Machine-learning estimates, not calculations

Crystal	Functional	Remark	Work of separation [J/m²]
hexagonal La (0001)/orthorhombic MgB₄ (001)	ML-estimated r2SCAN+rVV10	this method failed a lab check: work of separation	2.78